Q: What does ML-r²SCAN+rVV10 with HSE06 band edges give for the RbBr(110) [Fm3̄m]/MnSe(100) [Fm3̄m] interface?
A: The Ev(RbBr) - Ev(MnSe) is -2.99 eV.

Task: estimate the ML-r²SCAN+rVV10 result for NdPt₂(110) [Fd3̄m] grown on PbZrO₃(001) [Pbam] (remark: this method failed a lab check).
Answer: work of separation 2.13 J/m2

Q: What does ML-r2SCAN give for the (021) surface of Sm4Co5P7 (space group P-1)?
A: The work function φ is 3.82 eV.

Task: estimate the ML-r2SCAN result for Sn at infinite dilution in Ru (ruthenium) (space group P6₃/mmc).
Answer: solution energy relative to the elemental solute 0.83 eV

Task: estimate the ML-r²SCANh result for SrTa2S6 (space group P42212).
Answer: high-frequency dielectric constant ε∞ 6.95

Q: What does ML-r2SCAN give for Na₄Sn₃AlO₈ (space group P1)?
A: The formation energy per atom is -1.95 eV atom⁻¹.

Q: What does ML-r²SCAN+U give for Ba₂₄RhCr₇O₄₀ (space group I4̄m2)?
A: The formation energy per atom is -2.72 eV atom⁻¹.

Q: What does ML-r²SCAN+rVV10 with HSE06 band edges give for Fm-3m Mg2Ge(110) on Pa-3 MgSe2(110), fit 2?
A: The Ev(Mg₂Ge) - Ev(MgSe₂) is 1.65 eV.

Task: estimate the ML-r2SCAN result for Rh₈Mg (211) (space group I4/mmm).
Answer: work function φ 4.52 eV

Q: What does ML-r²SCAN+rVV10 give for I4mm BaSrTi2O6(100) [perovskite (110)] on Im-3m W(110) (remark: this method failed a lab check)?
A: The work of separation is 2.28 J/m2.

Q: What does an ML model of a dielectric-dependent hybrid with spin–orbit coupling give for LaGa0.5Sc0.5O3/LaGaO3 on NdGaO3(001) (remark: this method failed a lab check)?
A: The Ev(LaGa₀.₅Sc₀.₅O₃) - Ev(LaGaO₃) is 0.06 eV.

Task: estimate the ML-r²SCAN+rVV10 with HSE06 band edges result for the SiC₂N₄(100) [Pn3̄m]/LuVO₄(100) [I4₁/amd] interface.
Answer: Ev(SiC₂N₄) - Ev(LuVO₄) 1.33 eV

Task: estimate the ML-r²SCAN+rVV10 result for RbDyTe₂ (0001) (space group R3̄m) (from the bulk band edges) (remark: 4f levels left out).
Answer: IP 1.72 eV

Q: What does ML-r²SCAN+rVV10 give for Zr₂WSiS₈ (space group Cccm)?
A: The predicted Eg is 0.23 eV.

Q: What does ML-r2SCAN give for Y₂PtSc (space group P2₁/m)?
A: The predicted Eg is 0.00 eV.

Q: What does ML-r2SCAN give for Cs₂MgBr₄ (space group Pnma)?
A: The formation energy per atom is -1.92 eV atom⁻¹.